Estimates, from a fitted model

For each compound: ML-estimated fundamental band gap [eV]; ML-estimated shear modulus [GPa]
Ag1 Ge1 Se4 Y1 1.73 19.7
Ca3Y4O9 5.69 63
As4 Ba3 Ho2 Se16 1.57 14.7
Li₀.₀₂In₀.₉₈GeCuSe₄ 1.46 20.5
Ge1 Pt1 Sb1 0.57 69
Al₅Cu₀.₅Ag₀.₅O₈ (#227) 4.37 83
H2 O7 Si3 8.07 32.9
Sr2Cu0.93Zn0.07WO6 2.45 57
Eu1 Li1 O8 Se2 3.10 27.1
Ga₀.₈B₀.₂N 3.86 128
ErTaS4 1.68 27.9
Cs₃Gd₀.₆La₀.₄S₃O₁₂ 5.99 15.1
Bi1 In3 O6 (#148) 2.72 57
Ba1 C2 Mg1 N4 4.22 22.5
Hf2Ag2Bi2H2S9 1.56 18.7
S3 V1 (#2) 0.88 24.6